Estimates for ideal, clean interfaces

With ML-r²SCAN+rVV10, we obtain for Fm-3m Rh2P (110) deposited on Pm-3m Ti3InN (100) a work per unit area to separate the interface into two free surfaces of 3.39 J m-2.